Predictions of a model fitted to DFT for known or invented materials (not first-principles results).

a-AlO1.29N0.14–InGaAs2 interface by ML-r2SCAN with hybrid band edges (remark: a learned potential made the glass; this method failed a lab check) -> conduction band offset (barrier for electrons) 2.88 eV